{"formula": "BaTiF₆ (011̄2) [R3̄m]/CaNb₂O₄ (100) [Pbcm] junction, fit 2", "xc": "ML-r2SCAN+rVV10 with HSE06 band edges", "valence band step from the substrate to the film [eV]": -5.90}
{"formula": "fcc Ag", "case": "isolated Al impurity", "xc": "ML-r²SCAN", "impurity solution energy relative to its pure element [eV]": -0.16}
{"formula": "Y2ZnIn7", "sg": "P4/mmm", "xc": "ML-r²SCAN", "formation enthalpy [eV atom⁻¹]": -0.36}
{"formula": "Zr", "sg": "P63/mmc", "case": "dilute Cr solute", "xc": "ML-r²SCAN", "impurity solution energy relative to its pure element [eV]": 0.77}
{"formula": "WP₂Se₆", "sg": "P3m1, trigonal", "xc": "ML-r2SCAN+rVV10", "remark": "without LO-TO splitting", "highest Γ-point phonon frequency [cm^-1]": 504}
{"formula": "ZnMgSe (Zn content 50%)/ZnCdS (Zn content 43.75%) heterostructure grown on Cd₀.₃₁₂₅Mg₀.₆₈₇₅S(110)", "xc": "ML-HSE06 + SOC", "remark": "this method failed a lab check", "conduction band step from the first layer to the second layer [eV]": -0.69}
{"formula": "P63/mmc PtSn(10-11) on R-3m KErS2(0001)", "xc": "ML-r2SCAN+rVV10", "remark": "this method failed a lab check", "work of separation [J/m²]": 0.48}
{"formula": "crystalline Ti3TaC4 on amorphous HfSiO4", "xc": "ML-r²SCAN", "remark": "a learned potential made the glass", "unrelaxed W_sep [J/m²]": 0.99}
{"formula": "Li6SnGeBi6Te14", "sg": "R3", "xc": "ML-r²SCAN", "G [GPa]": 18.0}
{"formula": "Ni₃Sn₄/InAlP₂ (001) interface", "xc": "ML-r²SCAN", "γ_int [J/m²]": 0.82}
{"formula": "CSb₃", "sg": "P321, trigonal", "case": "pair of C_Sb and Sb_C antisite defects, charge: 0", "xc": "ML-r²SCAN", "site-exchange energy for two neighboring atoms [eV]": 3.71}
{"formula": "YNbO₄", "sg": "C2/c, monoclinic", "case": "Ba-on-Nb substitution", "xc": "ML-HSE", "remark": "further charges may be stable", "(0/-1) CTL above the VBM [eV]": 1.32}
{"formula": "Pt9Ga3B4", "sg": "P-62c", "xc": "ML-r²SCAN", "plasma energy [eV]": 3.01}
{"formula": "C₁₆H₈F₈I₄S₂", "sg": "P1̄, triclinic", "xc": "ML-r2SCAN+rVV10", "remark": "without LO-TO splitting", "highest Γ-point phonon frequency [cm^-1]": 2702}
{"formula": "amorphous Se-Sb-Ge (23 at.% Sb and 22 at.% Ge, balance Se)", "xc": "ML-r2SCAN+rVV10", "remark": "a learned potential made the glass", "modulus of elasticity in tension [GPa]": 19.8}
{"formula": "CaLa2Y9Mn2Au4", "sg": "Imm2", "xc": "ML-r²SCAN", "bulk modulus K [GPa]": 51.8}